Machine-learning estimates, not calculations

{"compound": "tetragonal tin monoxide", "system": "interstitial vanadium diffusion, net charge 0", "method": "ML-predicted DFT-r2SCAN", "migration barrier [eV]": 0.82}
{"compound": "rock-salt titanium carbide", "system": "V_{C}-mediated Ag_{C} diffusion", "method": "ML-estimated DFT-r2SCAN", "migration barrier [eV]": 5.25}
{"compound": "Al (aluminum)", "system": "V_{Al}-mediated Cu_{Al} diffusion", "method": "estimated DFT-r2SCAN", "migration barrier [eV]": 0.8}
{"compound": "InP", "space_group": "F-43m", "system": "W migration by the interstitial mechanism, zinc-blende, charge +1", "method": "surrogate DFT-HSE06", "migration barrier [eV]": 1.07}
{"compound": "Ge (germanium)", "system": "interstitial Si diffusion, net charge 0", "method": "ML-DFT-r2SCAN", "migration barrier [eV]": 0.64}
{"compound": "AlAs (aluminum arsenide)", "system": "interstitial Ru diffusion, net charge 0", "method": "ML-predicted DFT-r2SCAN", "migration barrier [eV]": 1.09}
{"compound": "zinc-blende boron arsenide", "system": "interstitial Mo diffusion, net charge +4", "method": "surrogate DFT-r2SCAN", "migration barrier [eV]": 2.69}
{"compound": "Si", "space_group": "Fd-3m", "system": "Pd migration by the interstitial mechanism, diamond-cubic, charge +2", "method": "ML-predicted DFT-r2SCAN", "migration barrier [eV]": 0.73}
{"compound": "zinc-blende boron nitride", "system": "interstitial Pd diffusion, net charge 0", "method": "ML-DFT-r2SCAN", "migration barrier [eV]": 1.07}
{"compound": "rhombohedral yttrium oxyfluoride", "system": "interstitial Ca diffusion, doubly positive", "method": "estimated DFT-r2SCAN", "migration barrier [eV]": 1.94}
{"compound": "Y2O3", "space_group": "Ia-3", "system": "Ti migration by the interstitial mechanism, bixbyite, charge +1", "method": "ML-predicted DFT-HSE06", "migration barrier [eV]": 1.97}
{"compound": "GeO2", "space_group": "P42/mnm", "system": "Mo migration by the vacancy mechanism, rutile, on Ge's site, paired with a vacancy of Ge, charge -2", "method": "ML-DFT-r2SCAN", "migration barrier [eV]": 3.35}
{"compound": "MgO (magnesium oxide)", "system": "V_{Mg}-mediated La_{Mg} diffusion, singly negative", "method": "ML-predicted DFT-r2SCAN", "migration barrier [eV]": 2.87}
{"compound": "Cu", "space_group": "Fm-3m", "system": "As migration by the vacancy mechanism, fcc, on Cu's site, paired with a vacancy of Cu", "method": "surrogate DFT-r2SCAN", "migration barrier [eV]": 0.87}
{"compound": "ZnO (zinc oxide)", "system": "interstitial Au diffusion, singly negative", "method": "surrogate DFT-r2SCAN", "migration barrier [eV]": 0.86}
{"compound": "CdTe (cadmium telluride)", "system": "V_{Cd}-mediated Hf_{Cd} diffusion, doubly negative", "method": "estimated DFT-HSE06", "migration barrier [eV]": 1.49}
{"compound": "4H-silicon carbide", "system": "V_{C}-mediated Fe_{C} diffusion, doubly negative", "method": "ML-predicted DFT-r2SCAN", "migration barrier [eV]": 4.13}
{"compound": "GaP (gallium phosphide)", "system": "V_{Ga}-mediated Sr_{Ga} diffusion, net charge -4", "method": "ML-estimated DFT-r2SCAN", "migration barrier [eV]": 2.46}
{"compound": "In2O3", "space_group": "Ia-3", "system": "C migration by the interstitial mechanism, bixbyite, charge -2", "method": "ML-estimated DFT-r2SCAN", "migration barrier [eV]": 1.93}
{"compound": "ZnTe (zinc telluride)", "system": "V_{Zn}-mediated Ti_{Zn} diffusion, doubly negative", "method": "ML-predicted DFT-HSE06", "migration barrier [eV]": 1.43}
{"compound": "GaSb", "space_group": "F-43m", "system": "Ru migration by the interstitial mechanism, zinc-blende, charge +1", "method": "ML-DFT-r2SCAN", "migration barrier [eV]": 0.76}
{"compound": "monoclinic hafnium oxide", "system": "V_{O}-mediated Se_{O} diffusion, doubly positive", "method": "ML-estimated DFT-r2SCAN", "migration barrier [eV]": 2.83}
{"compound": "hexagonal lanthanum oxide", "system": "V_{O}-mediated P_{O} diffusion, singly negative", "method": "ML-DFT-r2SCAN", "migration barrier [eV]": 2.61}
{"compound": "θ-alumina", "system": "interstitial F diffusion, singly positive", "method": "ML-DFT-HSE06", "migration barrier [eV]": 1.86}
{"compound": "NiSi2", "space_group": "Fm-3m", "system": "In migration by the vacancy mechanism, fluorite-type, on Si's site, paired with a vacancy of Si", "method": "surrogate DFT-r2SCAN", "migration barrier [eV]": 1.8}
{"compound": "α-quartz silica", "system": "interstitial As diffusion, triply positive", "method": "surrogate DFT-r2SCAN", "migration barrier [eV]": 0.75}
{"compound": "TiN (titanium nitride)", "system": "V_{N}-mediated Li_{N} diffusion", "method": "ML-predicted DFT-r2SCAN", "migration barrier [eV]": 3.41}
{"compound": "Ni", "space_group": "Fm-3m", "system": "P migration by the vacancy mechanism, fcc, on Ni's site, paired with a vacancy of Ni", "method": "estimated DFT-r2SCAN", "migration barrier [eV]": 1.18}
{"compound": "cuprite cuprous oxide", "system": "interstitial K diffusion, singly positive", "method": "ML-DFT-r2SCAN", "migration barrier [eV]": 0.23}
{"compound": "W (tungsten)", "system": "V_{W}-mediated Mn_{W} diffusion", "method": "ML-estimated DFT-r2SCAN", "migration barrier [eV]": 1.94}
{"compound": "CaF2", "space_group": "Fm-3m", "system": "S migration by the interstitial mechanism, fluorite-type, charge -2", "method": "ML-estimated DFT-HSE06", "migration barrier [eV]": 0.91}
{"compound": "bixbyite scandium oxide", "system": "interstitial Sb diffusion, singly negative", "method": "surrogate DFT-r2SCAN", "migration barrier [eV]": 1.24}